Estimated by a model fitted to DFT

- silicon, Zr_Si substitution next to an extra, interstitial iron atom: estimated HSE06 binding energy associated with Zr_Si(0) + Fe_i(0) → Zr_Si–Fe_i(0) 0.24 eV
- baddeleyite (ZrO2), complex of an extra H atom between lattice sites and one Cu atom in place of a host Zr atom at nearest-neighbour separation: ML-predicted HSE06 binding energy of the neutral pair 5.01 eV
- bixbyite In2O3, F_i-N_i pair: ML-estimated HSE06 binding energy (positive if they attract) (Fermi level at mid-gap) 1.14 eV
- bulk 2H-WSe2, Ca_W-Se_i pair: surrogate HSE06 stabilization energy of the pair in Ca_W(0) + Se_i(0) + h⁺ → Ca_W–Se_i(+1) 0.82 eV
- wurtzite AlN [P63mc], Zr_Al substitutional defect and a single Re atom replacing Al on neighbouring sites: ML-predicted HSE06 reaction energy gain for Re_Al(+2) + Zr_Al(+1) → Re_Al–Zr_Al(+3) -0.92 eV
- diamond-cubic Ge, first-neighbour pair formed by substitutional Co on the Ge site and a single Al atom replacing Ge: ML-estimated HSE06 E_B (neutral) 0.25 eV
- hafnon, HfSiO4, substitutional Cl on the O site and C occupying one Hf site on neighbouring sites: ML-predicted HSE06 binding energy of the complex formed via C_Hf(0) + Cl_O(+1) → C_Hf–Cl_O(+1) 1.86 eV
- zinc-blende GaAs [F-43m], nearest-neighbor pair of an Y_Ga substitution and O on the As site: surrogate HSE06 binding energy for O_As(+1) + Y_Ga(0) → O_As–Y_Ga(+1) 0.97 eV
- alpha-quartz SiO2, F_i-Li_i complex: estimated HSE06 fixed-charge binding energy for F_i(-1) + Li_i(+1) → F_i–Li_i(0) 1.49 eV
- monoclinic HfO2 [P21/c], nearest-neighbour pair of interstitial O and one Fe atom in place of a host Hf atom: ML-predicted HSE06 reaction energy gain for Fe_Hf(-1) + O_i(0) → Fe_Hf–O_i(-1) 0.36 eV
- bulk hexagonal BN, Si on the B site next to a K_i interstitial: estimated HSE06 reaction energy gain for Si_B(0) + K_i(+1) → Si_B–K_i(+1) 0.49 eV
- cubic BAs [F-43m], Sn substituting for B paired with the Zr_B substitutional defect at nearest-neighbour distance: surrogate HSE06 binding energy (positive if they attract) (between neutral defects) -0.32 eV
- rhombohedral LaAlO3, Ca on Al's site next to Zn on La's site: ML-predicted HSE06 (remark: shallow levels aren't counted) +2/+1 thermodynamic level (from VBM) 0.24 eV
- CuAu-I ordered InGaAs2 [P-4m2], La_Ga-Se_As pair, an ordered alloy: ML-predicted HSE06 binding energy of the pair in charge state +1 0.19 eV
- rutile GeO2 [P42/mnm], H interstitial next to an extra, interstitial H atom: ML-predicted HSE06 defect-pair binding energy for H_i(+1) + H_i(+1) + 2 e⁻ → H_i–H_i(0) 0.23 eV
- MgO [Fm-3m], Zn on Mg's site next to interstitial Na: ML-predicted HSE06 stabilization energy of the pair in Zn_Mg(-1) + Na_i(+1) → Zn_Mg–Na_i(0) 0.84 eV
- hexagonal lanthanum(III) oxide, vanadium at an interstitial site neighboring a gallium-on-oxygen substitution: surrogate HSE06 binding energy of the complex for (Ga(O)–vanadiumᵢ)⁶⁺ from Ga(O)³⁺ + vanadiumᵢ³⁺ (positive = bound) -0.75 eV
- β-Ga2O3, hafnium replacing a gallium atom beside silver at a gallium site: estimated HSE06 (remark: shallow levels aren't counted) transition level above valence band (0/-1) 1.54 eV
- ZnSe, Ni_Zn bound to a nearest-neighbour Zn vacancy in the 0 charge state, zinc-blende: estimated r2SCAN migration barrier 1.56 eV
- α-Al2O3 [R-3c], interstitial N adjacent to C at a site normally held by Al: surrogate HSE06 (remark: shallow levels aren't counted) distance of the +2/0 level below the conduction band 5.66 eV
- bixbyite Sc2O3, nearest-neighbor pair of a N atom occupying an O site and a Cu atom occupying a Sc site: estimated HSE06 (remark: shallow levels aren't counted) transition level above valence band (0/-1) 2.52 eV
- ZrSiO4 [I41/amd], one F atom in an interstitial position paired with W at a site normally held by Zr at nearest-neighbour distance: surrogate HSE06 (remark: shallow levels aren't counted) -1/-2 charge-state transition energy above the VBM 5.84 eV
- wurtzite GaN [P63mc], Hf-on-Ga substitution directly beside an extra O atom between lattice sites: ML-estimated HSE06 Fermi-level-dependent binding energy at mid-gap 0.6 eV
- Si2N2O [Cmc21], N on O's site next to a vacancy of Si: ML-estimated HSE06 pair binding energy for a Fermi level at the conduction band's bottom -2.09 eV
- Hf0.5Zr0.5O2 in hafnia's polar orthorhombic form, with Hf and Zr in alternate (001) planes, Mg on the Zr sublattice in the first coordination shell of the Ge_Zr substitutional defect: estimated HSE06 defect-pair binding energy for Ge_Zr(0) + Mg_Zr(0) → Ge_Zr–Mg_Zr(0) 0.89 eV
- zinc-blende CdTe, complex of the Y_Cd substitutional defect and a single As atom replacing Te at nearest-neighbour separation: ML-HSE06 energy gain upon As_Te(-1) + Y_Cd(+1) → As_Te–Y_Cd(0) 0.56 eV
- 4H-SiC, nearest-neighbour configuration of the F-on-C substitution and Cr substituting for Si: ML-predicted HSE06 binding energy (positive if they attract) (Fermi level at the valence band's top) 0.37 eV
- wurtzite BeO, 1NN complex of interstitial Na with one Si atom in place of a host Be atom: estimated HSE06 binding energy with the Fermi level at the conduction band's bottom 2.08 eV
- zinc-blende GaSb [F-43m], complex of Mo occupying one Ga site and a single Sb vacancy at nearest-neighbour separation: ML-HSE06 (remark: shallow levels aren't counted) ε(-1/-2) − E_V 0.66 eV
- fluorite CaF2, Cd on Ca's site next to interstitial H: ML-estimated HSE06 reaction energy gain for Cd_Ca(+1) + H_i(+1) → Cd_Ca–H_i(+2) -0.09 eV
- AlAs [F-43m], carbon hopping via vacancies, zinc-blende, on As's site, paired with a vacancy of As, charge +2: ML-predicted r2SCAN kinetic barrier to long-range diffusion 2.32 eV
- tetragonal SrTiO3, Al_Sr-Mo_Sr complex: ML-estimated HSE06 E_B (neutral) 0.19 eV